Machine-learning estimates, not calculations

With ML-estimated HSE06, we obtain for the Cd-vacancy pair (Cd_La–V_La) in hexagonal La₂O₃ (remark: shallow levels aren't counted) an ε(-4/-2) − Ev of 1.82 eV.
Calculations on the As-Sb pair (As_O–Sb_In) in bixbyite In₂O₃ with ML-estimated HSE06 (remark: shallow levels aren't counted) yield an ε(+5/+7) − Ev of 0.68 eV.